crystal & symmetry & theory & interband ε2 (1.25 eV) \\
\hline
intermetallic GdNiZn & P-62m & ML-r2SCAN & 27.9 \\
gallium molybdenum oxide (GaMoO$_2$) & P2$_1$/m & ML-r2SCAN & 7.3 \\
niobium cobalt arsenide (Nb$_2$CoAs$_4$) & Immm & ML-r2SCAN & 26.4 \\
BaAu4Zn2 & I4/mmm & ML-r2SCAN & 28.4 \\
intermetallic BaTi$_2$Ni$_8$ & C2/m & ML-r2SCAN & 36.3 \\
intermetallic Ni$_3$V & Pm-3m & ML-r2SCAN & 48.4 \\
intermetallic Sc$_2$SnPd & Fm-3m & ML-r2SCAN & 16.5 \\
intermetallic HfRu$_3$Ga$_2$ & P4/mmm & ML-r2SCAN & 7.8 \\
intermetallic La$_5$MgRh$_6$ & Immm & ML-r2SCAN & 28.0 \\
BaCu2RhF8 & C2 & ML-r2SCAN & 0.415 \\
intermetallic CaLa$_3$Ni$_2$ & Pmc2$_1$ & ML-r2SCAN & 29.8 \\
Ti3AuIn2 & P4/mmm & ML-r2SCAN & 25.5 \\